Estimates from a network trained on simulations for real and hypothetical materials (not calculations):

Task: estimate the ML-hybrid DFT (HSE06) result for Hg1 Mg1 O4 Ti1 (I2₁2₁2₁, orthorhombic).
Answer: estimated band-gap energy 3.1 eV

Task: estimate the ML-hybrid DFT (HSE06) result for Cs2 O6 Pa1 U1 (Fm3̄m, cubic).
Answer: estimated band-gap energy 3.9 eV

Task: estimate the ML-hybrid DFT (HSE06) result for FeHf3Se6 (R-3).
Answer: estimated band-gap energy 0.0 eV

Q: What does ML-hybrid DFT (HSE06) give for Co5 Cr3 Ga2 In6 Pt8 (P4/mmm, tetragonal)?
A: The estimated band-gap energy is 0.0 eV.

Q: What does ML-hybrid DFT (HSE06) give for BaAcCrO4 (I4mm)?
A: The estimated band-gap energy is 3.8 eV.

Task: estimate the ML-hybrid DFT (HSE06) result for Bi4 La2 O21 Zr6 (I2₁3, cubic).
Answer: estimated band-gap energy 4.2 eV

Task: estimate the ML-hybrid DFT (HSE06) result for As1 Co1 Mo3 P7 Sn4 (Amm2, orthorhombic).
Answer: estimated band-gap energy 0.0 eV

Task: estimate the ML-hybrid DFT (HSE06) result for Cs2 Cu1 H1 I6 (I4/mmm, tetragonal).
Answer: estimated band-gap energy 1.0 eV

Q: What does ML-hybrid DFT (HSE06) give for As1 Ca3 N1 (Imma, orthorhombic)?
A: The estimated band-gap energy is 1.7 eV.

Q: What does ML-HSE06 with spin-orbit coupling give for GeO (Pca21)?
A: The estimated band-gap energy is 2.7 eV.

Q: What does ML-hybrid DFT (HSE06) give for BaPtF6 (R-3)?
A: The estimated band-gap energy is 4.9 eV.

Task: estimate the ML-DD-r2SCANH with spin-orbit coupling result for Br6 Li3 Lu1 (C2, monoclinic).
Answer: estimated band-gap energy 7.1 eV

Task: estimate the ML-hybrid DFT (HSE06) result for Ca3 N2 Si3 Sr4 (Cmmm, orthorhombic).
Answer: estimated band-gap energy 0.0 eV

Q: What does ML-hybrid DFT (HSE06) give for C6 Cu3 K1 Mn1 N9 (P2₁, monoclinic)?
A: The estimated band-gap energy is 1.7 eV.

Q: What does ML-G0W0 with spin-orbit coupling give for Ga2 Ge5 Ir4 Os2 Ta4 (Imm2, orthorhombic)?
A: The estimated band-gap energy is 1.0 eV.

Task: estimate the ML-hybrid DFT (HSE06) result for F5 N2 Sb1 (Immm, orthorhombic).
Answer: estimated band-gap energy 6.7 eV